Surrogate-model predictions

cubic Laves phase ScNi2(111) on hexagonal NbSe2(0001) / ML-estimated r2SCAN+rVV10 / work of separation 2.29 J/m²
orthorhombic CaTiO3(010) on trigonal Mg3Sb2(0001) / ML-estimated r2SCAN+rVV10 / work of separation 1.4 J/m²
interface between Cu3Au(111) and BaO-terminated BaSnO3(001) / ML-estimated r2SCAN+rVV10 (remark: this method failed a lab check: a work of adhesion's change between two substrates) / work of separation 0.87 J/m²
cubic Nb3Sn(100) on L12 ScRh3(100) / ML-estimated r2SCAN+rVV10 / work of separation 5.35 J/m²
cubic TiN(100) on rhombohedral GeSb2Te4(0001) / ML-estimated r2SCAN+rVV10 (remark: this method failed a lab check: work of separation) / work of separation 0.6 J/m²
R-3c Ga2O3(01-12) on R-3 ZnPtF6(01-12) / ML-estimated r2SCAN+rVV10 / work of separation 0.78 J/m²
face-centered cubic Ag(100) on tetragonal TiGa3(101) / ML-estimated r2SCAN+rVV10 / work of separation 2.12 J/m²
antiperovskite Ti3AlC(100) on Pu2C3-type Y2C3(100) / ML-estimated r2SCAN+rVV10 / work of separation 3.14 J/m²
body-centered cubic Mo(110) on hexagonal CuAlO2(10-10) / ML-estimated r2SCAN+rVV10 (remark: this method failed a lab check: work of separation) / work of separation 1.88 J/m²
orthorhombic FeSe2(010) on rhombohedral Sb2TeSe2(0001) / ML-estimated r2SCAN+rVV10 / work of separation 0.34 J/m²
tetragonal Zr5Te4(100) on rhombohedral Ni3S2(01-12) / ML-estimated r2SCAN+rVV10 / work of separation 1.9 J/m²
rutile-type IrO2(101) on orthorhombic Nb3B4(001) / ML-estimated r2SCAN+rVV10 / work of separation 5.09 J/m²
P4/mmm BaNb7O9(001) on P-3m1 Ba5Ta4O15(0001) / ML-estimated r2SCAN+rVV10 (remark: this method failed a lab check: work of separation) / work of separation 0.86 J/m²
C2/m TaTe2(20-1) on P42/nmc HfO2(101) / ML-estimated r2SCAN+rVV10 (remark: this method failed a lab check: work of separation) / work of separation 0.49 J/m²
cubic SiC2N4(100) on rhombohedral Ba2PCl(10-14) / ML-estimated r2SCAN+rVV10 / work of separation 0.85 J/m²
hexagonal LiPd(10-10) on orthorhombic Pd3B(001) / ML-estimated r2SCAN+rVV10 / work of separation 2.94 J/m²
cubic FeNi3(111) on tetragonal Nb3B2(110) / ML-estimated r2SCAN+rVV10 / work of separation 4.59 J/m²
I4/mcm Hf2Si(211) on P-3m1 HfTe2(0001) / ML-estimated r2SCAN+rVV10 / work of separation 1.04 J/m²
orthorhombic Pd2B(010) on rhombohedral InF3(01-12) / ML-estimated r2SCAN+rVV10 (remark: this method failed a lab check: work of separation) / work of separation 0.99 J/m²
D88 Ti5Si3(0001) on hexagonal TlInS2(0001) / ML-estimated r2SCAN+rVV10 (remark: this method failed a lab check: work of separation) / work of separation 1.38 J/m²
CsCl-type TbMg(111) on marcasite-type NiSb2(010) / ML-estimated r2SCAN+rVV10 / work of separation 2.47 J/m²
Pnma ZrGe(010) on P63/mmc C(0001) / ML-estimated r2SCAN+rVV10 / work of separation 0.7 J/m²
CsCl-type VTc(110) on orthorhombic antiperovskite Ba3GeO(010) / ML-estimated r2SCAN+rVV10 (remark: this method failed a lab check: work of separation) / work of separation 1.43 J/m²
rhombohedral MoB2(01-12) on tetragonal ZnF2(100) / ML-estimated r2SCAN+rVV10 (remark: this method failed a lab check: work of separation) / work of separation 1.07 J/m²